formula  space group  case  theory  result
BiWSbO6(010) slab  Pca21  from the bulk band edges  ML-r2SCAN  VBM depth below vacuum 6.5 eV
SnV2O6  Pmma  -  ML-r2SCAN  static dielectric constant ε0 30